# A fitted model's guesses for known or invented materials

| compound | symmetry | system | functional | remark | ionization potential [eV] |
|---|---|---|---|---|---|
| Bi₁₁Sn₃Hf₆Rb₁₁O₃₉ (105) | I4/mmm | - | ML-r²SCAN | - | 4.08 |
| C₇H₈ClNO (001) | P2₁/c | - | ML-r2SCAN+rVV10 | - | 5.81 |
| Al₃ScSr₄O₁₀ (010) | P2₁/c | - | ML-r²SCAN | - | 4.57 |
| ZrF₄·3H₂O (101) | P1̄ | - | ML-r2SCAN+rVV10 | - | 8.57 |
| cadmium metaniobate (CdNb₂O₆) | C2/m | (111̄) facet | ML-r²SCAN | - | 7.64 |
| Sn₅HfNi₃Sr₃O₁₈ (011) | P2₁/m | - | ML-r²SCAN | - | 5.03 |
| GaGeCN (112̄0) | R3m | - | ML-r²SCAN | - | 5.42 |
| SnCaBa (100) | Pnma | - | ML-r²SCAN | - | 2.08 |
| Li2SnTe3 | Pnma | (010) surface | ML-r²SCAN | - | 5.26 |
| Cs₃Rb₄Sb₃Au₄ (010) | Cmmm | - | ML-r²SCAN | - | 2.12 |
| TmLiGe₃P₈ (101) | I4₁/amd | - | ML-r²SCAN | 4f levels left out | 4.77 |
| Al₃BaLiN₄ (101) | P4₂/m | - | ML-r²SCAN | - | 2.76 |
| defect stannite zinc gallium sulfide (103) | - | - | ML-r2SCAN+rVV10 | - | 6.55 |
| lead(II) titanate (PbTiO₃) | Pm3̄m | (100) facet | ML-r²SCAN | - | 5.52 |
| BeCd₃Se₄ (102) | I4̄2m | - | ML-r²SCAN | - | 6.06 |
| InCdSbS (011̄2) | R3m | - | ML-r²SCAN | - | 5.00 |
| BaCdHg₂Te₄ (001) | I4̄2m | - | ML-r2SCAN+rVV10 | - | 5.51 |
| MgGeN2 | P-4m2 | (112) surface | ML-r2SCAN+rVV10 | - | 5.35 |
| magnesium gallium oxide (MgGa₂O₄) | P4₁22 | (110) facet | ML-r2SCAN+U | - | 6.51 |
| CoBN2 | Pna21 | (100) surface | ML-r2SCAN+rVV10 | - | 5.03 |
| CuLaCaS₃ (113) | Pnma | - | ML-r2SCAN+rVV10 | - | 4.58 |
| ThTl₂Se₃ (001) | C2/m | - | ML-r²SCAN | - | 4.76 |
| BaNiPt2O6 | P-31m | (0001) surface | ML-r²SCAN | - | 1.94 |
| PrY3S6 | P21/m | (001) surface | ML-r2SCAN+rVV10 | 4f levels left out | 5.69 |
| TaTl₃Te₄ (310) | I4̄c2 | - | ML-r²SCAN | - | 5.24 |
| Co5H5N3S3 | C2/c | (10-1) surface | ML-r2SCAN+rVV10 | - | 4.69 |
| NH3 | Fm-3m | (111) surface | ML-r²SCAN | - | 5.79 |
| ordered In₀.₂₅Ga₀.₇₅N (201) | P2₁ | - | ML-r²SCAN | - | 5.63 |
| SmYO3 | Pnma | (121) surface | ML-r²SCAN | 4f levels left out | 5.85 |
| ZrMnO₃ (100) | Cmc2₁ | - | ML-r2SCAN+U | - | 5.06 |
| GaRbP (403̄) | C2/m | - | ML-r2SCAN+rVV10 | - | 2.73 |
| CuGeO3 | Cc | (110) surface | ML-r2SCAN+rVV10 | - | 6.86 |